Estimated by a model fitted to DFT

compound; space group; case; theory; remark; result
Si; -; complex of a native Si interstitial and a substitutional P impurity; surrogate HSE06; shallow levels aren't counted; (0/-1) charge transition level below the CBM 0.31 eV
HfZrO₄; Pc; complex of a vacant O site and Li incorporated on the Hf sublattice, an ordered alloy; ML-estimated HSE06; shallow levels aren't counted; (+2/+1) charge transition level above the VBM 0.81 eV
Si3N4; P63/m; Ba migration by the interstitial mechanism, β-phase, charge +2; estimated r2SCAN; -; migration barrier 0.22 eV
zinc-blende ZnSe; F-43m; Y on Zn's site next to interstitial Fe; ML-HSE06; -; association energy (energy released on pairing) for Y_Zn⁺¹ + Feᵢ⁺¹ -> (Y_Zn-Feᵢ)⁺² -0.27 eV
GaP; -; interstitial Pd diffusion, net charge 0; ML-estimated r2SCAN; -; migration barrier 0.47 eV
ferroelectric orthorhombic HfO₂; -; complex of Ti incorporated on the Hf sublattice and Li incorporated on the Hf sublattice; ML-predicted HSE06; -; association energy (energy released on pairing) for neutral defects 0.39 eV
GaN; -; complex of Be in an interstitial position and Ba incorporated on the Ga sublattice; surrogate HSE06; -; association energy (energy released on pairing) for Fermi energy at the valence band edge 0.22 eV
Cu2O; Pn-3m; Sr migration by the interstitial mechanism, cuprite, charge +2; ML-estimated r2SCAN; -; migration barrier 0.7 eV